# Approximate values from a learned model for materials that may not exist (not calculations)

Task: estimate the ML-r²SCAN+rVV10 result for amorphous AlSrBOxNy (Al:Sr:B = 69:21:10, O:N = 65:35) (remark: a learned potential made the glass).
Answer: mass density ρ_m 3.3 g/cc

Task: estimate the ML-r2SCAN result for the (123̄) facet of monoclinic Ca₃VMo [P2₁/m, monoclinic].
Answer: workfunction 2.8 eV

Q: What does ML-r²SCAN+U+rVV10 give for monoclinic Rb₃NaCoMo₂O₁₀ [C2/c, monoclinic]?
A: The shear modulus μ is 16 GPa.

Task: estimate the ML model of the study of a defect (r²SCAN, against HSE06's band edges) result for a Pb substitutional on Bi in tetragonal Ba₅BiSbO₂ [P4/mmm, tetragonal] (remark: further charges may be stable).
Answer: E_form (mid-gap Fermi level, growth conditions favoring the defect) 0.1 eV